Rough figures, taken from calculations and perturbed at random

monoclinic HfO2 in P21/c, C on O's site next to Nb on Hf's site by approximate DFT-HSE06 → (-/2+) level relative to the valence band maximum 3.25 eV
gallium(III) nitride, pair made of substitutional carbon on the nitrogen site and substitutional boron on the gallium site (C_N–B_Ga) by approximate DFT-HSE06 (remark: B_Ga–C_N(+4) has rearranged away from the named sites; B_Ga–C_N(+3) has rearranged away from the named sites) → (3+/4+) level relative to the valence band maximum -0.27 eV